tetragonal Ba2Mn3Sb2O2(102) surface (I4/mmm) by ML-r2SCAN -> surface energy 0.7 J/m²
tetragonal PdTaV2O9F(001) surface (P4/n) by ML-r2SCAN+U+rVV10 -> surface energy 0.4 J/m²